Provenance: each value below was estimated by a machine-learned model emulating the named method, and none was calculated or measured. Some random noise has been added.

The short answer is that the ML-predicted r2SCAN meta-GGA dopant segregation energy (positive if the dopant prefers the semiconductor interior to every interface site) for a substitutional Al atom at the buried interface of Yb (fcc)-covered Si(110) (remark: an idealized interface) is -1.1 eV.
Using ML-predicted r2SCAN meta-GGA, we find that the minimum segregation energy (interface minus semiconductor interior, at the most favourable site) for the Mn_i defect at an interface site in the Al/Si(111) stack (remark: an idealized interface) is -2.2 eV.
For the lithium-phosphorus pair (Li_Al–P_O) in corundum (alumina), the association energy for neutral defects (positive = bound) at the ML-predicted HSE06 hybrid DFT level of theory is about 3.05 eV.
For reference, the ML-predicted HSE06 hybrid DFT binding energy (positive if they attract) (between neutral defects) for a complex of a tungsten substitutional and a vanadium substitutional in Si (elemental silicon) is 2.3 eV.
The table lists the ML-predicted r2SCAN meta-GGA relaxed separation work (lower of the values for leaving the impurity on the film or on the substrate) for the Au(111)/bixbyite-structured Sc₂O₃(110) interface with a sheet density of 1.1e15 C atoms per cm² (remark: not checked against measurements) as 0.0 J m⁻².
In the case of a pair made of H replacing S and N replacing S (H_S–N_S) in 2H-WS₂, the association energy (> 0 is attractive) for neutral pair from neutral constituents from ML-predicted HSE06 hybrid DFT is 0.6 eV.
Q: What is the ML-predicted HSE06 hybrid DFT defect-defect binding energy for MoS₂ monolayer containing H occupying one S site and Mn substituting for Mo as nearest neighbours (remark: all defects neutral)? A: 1.4 eV.
The table lists the ML-predicted r2SCAN meta-GGA segregation energy (final minus initial energy as the dopant leaves the semiconductor interior for the best interface site) for N on a host lattice site in the interfacial region of Sb/Ge(100) (remark: an idealized interface) as -1.31 eV.
The ML-predicted HSE06 hybrid DFT prediction for the association energy (positive if bound) for neutral defects of the Ga_Mg–Sc_Mg complex in MgO is 0.36 eV.
Density functional theory with ML-predicted HSE06 hybrid DFT puts the capture energy (drop in energy on adding one neutral interstitial to the neutral cluster) for a vacant site bordered by four Se in substitutional positions in Ge after capturing an extra Pt atom between lattice sites at 1.75 eV.
What does ML-predicted HSE06 hybrid DFT give for the association energy (energy released on pairing) for neutral defects of Co on Si's site next to interstitial O in zinc-blende SiGe (F-43m, an ordered alloy)? 0.41 eV.
The complex binding energy (> 0 is attractive) for neutral defects for substitutional vanadium complexed with a H interstitial in Ge, according to ML-predicted HSE06 hybrid DFT, is about 1.2 eV.
What does ML-predicted r2SCAN meta-GGA give for the dopant segregation energy (positive if the dopant prefers the semiconductor interior to every interface site) of a substitutional Ga atom at the interface between Ni₂In₃ and Si(100) (remark: an idealized interface)? -0.67 eV.
Property: binding energy (positive if they attract) (between neutral defects); system: the (Sb_Si + Au_Ge) complex in zincblende SiGe (an ordered alloy); ML-predicted HSE06 hybrid DFT value: about 1.13 eV.
Q: What is the ML-predicted HSE06 hybrid DFT binding energy (positive if they attract) (between neutral defects) for Al replacing Sn paired with Pt replacing Sn in cassiterite (SnO2)? A: about 0.7 eV.
Checked the ML-predicted r2SCAN meta-GGA interfacial dopant segregation energy for B on the Ge sublattice at the NbGe₂/Ge(110) interface (remark: an idealized interface) and got -0.05 eV.
